Machine-learning estimates, not calculations

1. low quartz (silica), complex formed by a N-on-O substitution and an Al-on-Si substitution: ML-DFT-HSE06 E_bind (energy cost of separating the pair) for (Al_Si-N_O)′ from Al_Si′ + N_O^{×} -0.15 eV